Rough figures, taken from calculations and perturbed at random

- 4H-SiC, Ga_Si-Ga_Si pair: approximate HSE06 complex binding energy with E_F at mid-gap -0.39 eV
- HfO2, interstitial S atoms in the +2 charge state, polar orthorhombic: approximate r2SCAN long-range migration barrier (along [0 0 1]) 1.78 eV
- monoclinic ZrO2, nearest-neighbour configuration of Cl on the O sublattice and the Sr-on-Zr substitution: approximate HSE06 (remark: the host may rearrange around Cl_O(+3); the host may rearrange around Sr_Zr(0)) complex binding energy, Cl_O(+3) + Sr_Zr(0) + h⁺ → Cl_O–Sr_Zr(+4) 1.14 eV
- α-Al2O3, Hf substituting for Al in the first coordination shell of Hf substituting for Al: approximate HSE06 neutral binding energy 1.97 eV